Approximate values: calculated results with some random noise added.

In the case of a Be-for-Ga substitution complexed with an As vacancy defect in GaAs (remark: v_As can rearrange into a lower defect), the binding energy for neutral defects (isolated defects minus complex) from approximate DFT-HSE06 is 1.55 eV.
The table lists the approximate DFT-HSE06 transition level ε(−1/+1) measured down from the CBM for a vacancy of Te next to interstitial H in ZnTe (F-43m) (remark: the host may rearrange around v_Te–H_i(-1); v_Te–H_i can rearrange into a lower defect) as about 0.4 eV.
The single-vacancy formation energy for Ni-vacancy-assisted migration of Ni-site Ag in Ni, according to approximate DFT-r2SCAN, is 1.98 eV.
When the AlInN2(100) [Pmc2_1] [wurtzite (11-20)]/CuBSe2(101) [I-42d] heterojunction is treated with approximate r²SCAN+rVV10 with HSE06 band edges, the hole barrier from AlInN2 into CuBSe2 is about -1.01 eV.
With exchange and correlation described by approximate DFT-r2SCAN, the transition level ε(−2/−1) measured from the VBM for a Cl-for-O substitution complexed with a native O interstitial in baddeleyite (ZrO2) is 4.6 eV.
The short answer is that the approximate r²SCAN+rVV10 with HSE06 band edges electron barrier from CuInS2 into HoNiSb for the HoNiSb(110) [F-43m]/CuInS2(110) [I-42d] heterojunction (remark: 4f levels left out) is about -0.2 eV.
Property: transition level ε(0/+2) measured from the VBM; system: a Ge-for-Al substitution complexed with a Ge-for-Al substitution in alpha-Al2O3; approximate DFT-HSE06 value: 5.0 eV.
Using approximate DFT-r2SCAN, we find that the energy of the interstitial configuration in the interior of silicon, measured from the primary interface site for the Ge/Si(110) heterojunction with Br incorporated interstitially at the interface (1.59×10¹⁴ per cm²) (remark: another sort of site lies lower) is 0.3 eV.
According to approximate DFT-r2SCAN, the ΔE (substituting for Ge in Ge atomic layer 7, with respect to the main interfacial site) for Si substituting for Ge at the interface between GaAs and the Ge(001) substrate (1.55×10¹⁴ per cm²) equals 0.07 eV.
Within the approximate HSE06 with spin–orbit coupling approximation, the hole barrier from Al0.5625Ga0.4375As into AlAs for Ga0.4375Al0.5625As/AlAs, pseudomorphic on GaAs(001) takes the value about 0.4 eV.
Using approximate DFT-HSE06, we find that the binding energy for neutral defects (isolated defects minus complex) for a Sn-for-In substitution complexed with H at an interstitial site in InGaZnO4 (P2/m, an ordered alloy) is about -0.3 eV.
Based on approximate DFT-r2SCAN, the transition level ε(0/+1) measured from the VBM for a F-for-O substitution complexed with an Y-for-Zr substitution in ordered Hf0.5Zr0.5O2 (Pc, an ordered alloy) is estimated at about -0.48 eV.
[approximate DFT-r2SCAN] The impurity segregation energy (interface minus bulk Si0.5Ge0.5) for Be replacing Ge or Si at the interface between Si0.5Ge0.5 and the Si(001) substrate (1.69×10¹⁴ per cm²) (remark: the alloy is an ordered stand-in) is about 0.16 eV.
Approximate r²SCAN+rVV10 with HSE06 band edges | LaOCl on YOI | electron barrier from YOI into LaOCl | 0.1 eV
Entry for Pt diffusing interstitially in ordered ferroelectric Hf0.5Zr0.5O2 (Pc, q = 0): approximate DFT-r2SCAN migration barrier height along [1 0 0] = 0.82 eV.
